Values estimated by a neural network for possibly hypothetical materials:

With ML-r2SCAN meta-GGA, we obtain for Mg4Zr2O3S3 [P2/m] a ΔH$_{f}$ of -2.3 eV/atom.